intermetallic Y$_2$PdRh$_3$Al$_2$ (P3m1, trigonal); ML-r²SCAN; solar absorptance of an opaque sample 38.2 %
intermetallic Sc$_3$Zn$_4$Sn$_2$ (C2/m, monoclinic); ML-r²SCAN; solar absorptance of an opaque sample 46.6 %
intermetallic Sc$_3$Mg$_3$CuZn$_2$ (P$\bar{6}$2m, hexagonal); ML-r²SCAN; solar absorptance of an opaque sample 35.1 %
intermetallic Ni$_2$Pt$_3$Au$_2$ (I4/mmm, tetragonal); ML-r²SCAN; solar absorptance of an opaque sample 27.7 %
As$_2$BaLaO$_2$Pd$_2$ (P2/m, monoclinic); ML-r²SCAN; solar absorptance of an opaque sample 61.0 %
intermetallic Fe$_2$RhMg (I4/mmm, tetragonal); ML-r²SCAN; solar absorptance of an opaque sample 38.2 %
Y6Ni2Al (Immm); ML-r²SCAN; solar absorptance of an opaque sample 42.4 %
intermetallic MgMoPd$_6$ (P4/mmm, tetragonal); ML-r²SCAN; solar absorptance of an opaque sample 34.1 %
Al$_8$Cu$_3$GeHfTb$_{24}$ (R$\bar{3}$m, rhombohedral); ML-r²SCAN; solar absorptance of an opaque sample 41.8 %
intermetallic Rh$_4$Ta$_4$Pt$_5$ (I4/m, tetragonal); ML-r²SCAN; solar absorptance of an opaque sample 40.1 %
intermetallic LaY$_2$In$_3$ (P4/mmm, tetragonal); ML-r²SCAN; solar absorptance of an opaque sample 38.8 %
intermetallic Ti$_3$AlGa$_4$ (Pmn2$_1$, orthorhombic); ML-r²SCAN; solar absorptance of an opaque sample 45.4 %
Pd5AuSn4 (I4); ML-r²SCAN; solar absorptance of an opaque sample 33.5 %
intermetallic LaCo$_3$Ga$_2$ (I4/mmm, tetragonal); ML-r²SCAN; solar absorptance of an opaque sample 42.6 %
PtRhSbY$_2$ (P4/mmm, tetragonal); ML-r²SCAN; solar absorptance of an opaque sample 46.7 %
ZrAl5Au7 (Imm2); ML-r²SCAN; solar absorptance of an opaque sample 34.6 %